Learned estimates of DFT results for materials that may not exist (not calculations)

Al4 Mg2 O16 Sn3 Sr2 (P1̄, triclinic), at 300 K
functional: ML-DFT (r2SCAN)
frequency below which phonons contribute 90% of κ_L: 246 1/cm